{"formula": "SrHfTeO6", "sg": "P-31c", "case": "at 300 K", "xc": "ML-r2SCAN", "C_v-weighted anharmonic phonon linewidth as % of frequency": 1.42}
{"formula": "Ba1 Ce2 Mn1 S5", "sg": "P-1", "xc": "ML-r2SCAN+rVV10", "estimated minimum direct band gap [eV]": 0.60}
{"formula": "Cd1 In2 Li4 Se8", "sg": "I-4", "xc": "ML-r2SCAN+rVV10 and r2SCAN", "E_bind of the hole polaron [meV]": 48}
{"formula": "Mo1 Ni3 Ti4", "sg": "P4/mmm", "xc": "ML-r2SCAN", "Ranganathan–Ostoja-Starzewski anisotropy index": 0.65}
{"formula": "Ba3 N4 Na3 Ni4", "sg": "Immm", "xc": "ML-LDA", "electronic density of states at the Fermi level N(E_F) [per eV per atom]": 0.477}
{"formula": "CaHg5Zn2S8", "sg": "P-1", "xc": "ML-r2SCAN", "phonon contribution to the Helmholtz free energy (T = 600 K) [meV atom⁻¹]": -193}
{"formula": "C₁₂H₁₂CuN₂O₆S", "sg": "C2/c", "xc": "ML-r2SCAN+rVV10", "slope of ln(magnetic moment) vs. ln(volume)": 0.02}
{"formula": "Cu1 Zn5 Zr1", "sg": "P4/mmm", "xc": "ML-r2SCAN", "ε″ (interband, 3 eV)": 14.5}
{"formula": "Cl6 Hg1 K1 Y1", "sg": "P312", "xc": "ML-r2SCAN+U+rVV10", "electron effective mass in the ab plane [m₀]": 0.86}
{"formula": "F3 Re1", "sg": "R-3m", "xc": "ML-r2SCAN+rVV10", "ω_max [1/cm]": 677}
{"formula": "melt-quenched amorphous Si–C–N (39 at.% Si, 34 at.% C and 27 at.% N, ρ = 1.936 g/cm³)", "xc": "ML-r2SCAN+rVV10", "remark": "a learned potential made the glass; the potential biases the coordination", "mean coordination number": 3.3}
{"formula": "Cr1 Ir2 Si2 Y3", "sg": "Pmc2₁", "xc": "ML-r2SCAN", "cohesive energy [eV/atom]": 5.82}
{"formula": "Ca1 La2 O4", "sg": "I-42d", "xc": "ML-r2SCAN", "lower limit of lattice thermal conductivity [W/(m·K)]": 0.99}
{"formula": "Br12 F3 H9 K8 Rb16", "sg": "P-1", "xc": "ML-r2SCAN+SOC", "spin-splitting parameter α of the valence band [eV Å]": 0.0000}
{"formula": "Ba1 Cu5 Ga2", "sg": "Immm", "xc": "ML-r2SCAN", "ρλ product along the best axis [×10⁻¹⁶ Ω m²]": 10.2}
{"formula": "In1 Ta5", "sg": "Cmmm", "xc": "ML-r2SCAN", "visible transmittance T_vis at a film thickness of 10 nm [%]": 20.6}